Machine-learning estimates

[ML-r2SCAN with HSE06 band edges] CuGa₂/BeTe(001) stack (remark: this method failed a lab check): barrier height ΦBn = 1.62 eV
[ML-r2SCAN with HSE06 band edges] Mo3Ga on CdSe(0001) (remark: this method failed a lab check): barrier height ΦBn = -0.36 eV
[ML-r2SCAN with HSE06 band edges] HfNi₂Ga/3C-SiC(110) stack (remark: this method failed a lab check): barrier height ΦBn = 0.67 eV
[ML-r2SCAN with HSE06 band edges] Hf₃Si₂/H-terminated diamond(110) stack (remark: this method failed a lab check): barrier height ΦBn = 4.91 eV